Estimated by a model fitted to DFT

Within ML-estimated r²SCAN+rVV10, perovskite SrBiO<sub>3</sub>(10-1) grown on cubic lead selenide (110) is found to have an ideal work of separation (W<sub>sep</sub>) of 0.99 J m-2. Within ML-estimated r²SCAN+rVV10, Fm-3m BaF2(111) on F-43m ZnS(111)A is found to have an ideal work of separation (W<sub>sep</sub>) of 0.54 J m-2. hexagonal beryllium(0001) grown on rhombohedral copper indium oxide (01-12) was studied in ML-estimated r²SCAN+rVV10 (remark: this method failed a lab check: work of separation), where its ideal work of separation (W<sub>sep</sub>) equals 1.68 J m-2. Within ML-estimated r²SCAN+rVV10, P-3m1 TiTe2(0001) on Pm-3m SrMg(111) is found to have an ideal work of separation (W<sub>sep</sub>) of 1.38 J m-2. R-3m NaRhO2(0001) on Cmc21 Ge2ON2(110) was studied in ML-estimated r²SCAN+rVV10, where its ideal work of separation (W<sub>sep</sub>) equals 1.39 J m-2. R-3m KLaO2(10-14) on I41/a SrWO4(112) was studied in ML-estimated r²SCAN+rVV10, where its ideal work of separation (W<sub>sep</sub>) equals 0.86 J m-2. Within ML-estimated r²SCAN+rVV10, titanium aluminide (101) in contact with Zr-terminated zirconium diboride (0001) (aluminium diboride type) (remark: this method has passed no lab check, and failed one on pairs that react) is found to have a separation work of 3.82 J m-2. Within ML-estimated r²SCAN+rVV10, Fm-3m Pd(100) on Fm-3m ErSb(100) is found to have an ideal work of separation (W<sub>sep</sub>) of 3 J m-2. hexagonal Nb<sub>5</sub>N<sub>6</sub>(10-10) grown on orthorhombic barium iodide (100) was studied in ML-estimated r²SCAN+rVV10 (remark: this method failed a lab check: work of separation), where its ideal work of separation (W<sub>sep</sub>) equals 0.92 J m-2. palmierite-type barium orthovanadate (0001) grown on monoclinic scandium tantalate (110) was studied in ML-estimated r²SCAN+rVV10, where its ideal work of separation (W<sub>sep</sub>) equals 0.97 J m-2. Within ML-estimated r²SCAN+rVV10, CsCl-type TbZn(110) grown on L12 ScRh<sub>3</sub>(110) is found to have an ideal work of separation (W<sub>sep</sub>) of 3.93 J m-2. lithium(110) in contact with W-terminated ditungsten boride (001) (CuAl2 type) was studied in ML-estimated r²SCAN+rVV10 (remark: this method has passed no lab check, and failed one on pairs that react), where its separation work equals 2.5 J m-2.